Neural-network predictions.

| Compound | Symmetry | System | Method | Remark | Result |
|---|---|---|---|---|---|
| AlN | P6₃mc, #186 | substitutional silicon impurity at the nitrogen site (Si_N) | ML-r2SCAN with HSE06 band edges | further charges may be stable | transition level above valence band (+1/0) 2.23 eV |
| amorphous Ti69B21Nb10 | - | - | ML-r²SCAN | a learned potential made the glass | density 5.00 g/cm³ |
| La9Zn6In28Co2 | R3 | - | ML-r²SCAN | - | bulk modulus 59 GPa |
| Be₂HfSi | P4₂/mmc, #131 | (112) facet | ML-BEEF-vdW, on RPBE's structures | - | adsorption energy of N by BEEF-vdW -1.94 eV |
| InAs/In₀.₁₈₇₅Al₀.₇₅Ga₀.₀₆₂₅As₀.₅Sb₀.₅ interface, (110) orientation, at the in-plane lattice constant of Si₀.₇₅Ge₀.₂₅ | - | - | ML-HSE06 with spin–orbit coupling | this method failed a lab check | electron barrier from the first layer into the second 0.50 eV |
| NbRbO₃ | R3c, #161 | (022̄1) facet | ML-r²SCAN | - | surface energy 0.74 J/m2 |
| TaNaO₃ | Pnma, #62 | (011) facet | ML-r²SCAN | - | ionization potential 6.04 eV |
| Ag₂Mg₉Y₃ | Cmce, #64 | - | ML-r²SCAN | - | plasma frequency 3.22 eV |
| V₂TiS₄ | C2/m, #12 | - | ML-GGA-PBEsol | - | resistivity at 300 K 131 μΩ cm |
| AlAsSb (Sb fraction 0.375)/In₀.₄₃₇₅Al₀.₃₁₂₅Ga₀.₂₅As interface, (110) orientation, at the in-plane lattice constant of InP | - | - | ML-HSE06 with spin–orbit coupling | this method failed a lab check | hole barrier from the first layer into the second 0.08 eV |
| CrSi/AlGaSb₂(001) contact | - | - | ML-r²SCAN | - | interface energy 1.67 J/m² |
| W₃Rh₃Ni₂Al₂ | Cmmm, #65 | (331) facet | ML-GGA-PBEsol | - | surface energy 2.72 J/m2 |